Estimated by a model fitted to DFT

formula & space group & case & method & remark & result \\
\hline
baddeleyite (zirconia) & - & ($\mathrm{Sn_{Zr}}$ + $\mathrm{Sc_{Zr}}$) complex & estimated HSE06 & shallow levels aren't counted & E(1−/3−) - E$_{VBM}$ 4.33 eV \\
zircon-type hafnium silicate & - & interstitial vanadium complexed with a strontium dopant on a hafnium site & ML-HSE06 & shallow levels aren't counted & E(2−/3−) - E$_{VBM}$ 6.73 eV \\
sapphire (alumina) & - & ($\mathrm{H_{i}}$ + $\mathrm{Y_{Al}}$) complex & ML-predicted HSE06 & shallow levels aren't counted & E(1+/1−) - E$_{VBM}$ 5.42 eV \\
Cu2O & Pn-3m & Cl on O's site next to interstitial F & ML-predicted HSE06 & shallow levels aren't counted & E(0/2−) - E$_{VBM}$ 1.82 eV \\
rutile tin dioxide & P4$_2$/mnm & ($\mathrm{Fe_{i}}$ + $\mathrm{V_{Sn}}$) complex & ML-predicted HSE06 & shallow levels aren't counted & E(2+/1+) - E$_{VBM}$ 1.06 eV \\
cubic Y2O3 & Ia-3 & interstitial Cu next to interstitial O & ML-predicted HSE06 & shallow levels aren't counted & E(1−/3−) - E$_{VBM}$ 5.33 eV \\
c-boron nitride & - & ($\mathrm{Si_{B}}$ + $\mathrm{F_{N}}$) complex & ML-predicted HSE06 & shallow levels aren't counted & E(0/1−) - E$_{VBM}$ 4.37 eV \\
aluminum nitride & - & ($\mathrm{Mg_{Al}}$ + $\mathrm{Fe_{Al}}$) complex & surrogate HSE06 & shallow levels aren't counted & E(0/1−) - E$_{VBM}$ 1.09 eV \\
monoclinic HfO2 & P21/c & interstitial Be next to interstitial F & surrogate HSE06 & shallow levels aren't counted & E(2+/1+) - E$_{VBM}$ 0.58 eV \\
4H-silicon carbide & - & ($\mathrm{Sb_{C}}$ + $\mathrm{Cl_{C}}$) complex & estimated HSE06 & shallow levels aren't counted & E(2+/1+) - E$_{VBM}$ 2.26 eV \\
magnesium oxide & - & ($\mathrm{Ti_{Mg}}$ + $\mathrm{Cl_{O}}$) complex & surrogate HSE06 & shallow levels aren't counted & E(3+/2+) - E$_{VBM}$ 2.52 eV \\
β-gallium oxide & - & ($\mathrm{Ta_{Ga}}$ + $\mathrm{Br_{O}}$) complex & surrogate HSE06 & shallow levels aren't counted & E(2+/1+) - E$_{VBM}$ 3.2 eV \\
bixbyite indium oxide & Ia$\bar{3}$ & ($\mathrm{Ti_{In}}$ + $\mathrm{P_{O}}$) complex & surrogate HSE06 & shallow levels aren't counted & E(2+/0) - E$_{VBM}$ 1.88 eV \\
wurtzite ZnO & P63mc & Ni on Zn's site next to P on Zn's site & estimated HSE06 & shallow levels aren't counted & E(3+/1+) - E$_{VBM}$ 1.64 eV \\
cadmium telluride & - & ($\mathrm{In_{Cd}}$ + $\mathrm{C_{Cd}}$) complex & surrogate HSE06 & shallow levels aren't counted & E(3+/1+) - E$_{VBM}$ 0.62 eV \\
aluminum arsenide & - & ($\mathrm{Mg_{Al}}$ + $\mathrm{F_{As}}$) complex & ML-predicted HSE06 & shallow levels aren't counted & E(1+/0) - E$_{VBM}$ 1.26 eV \\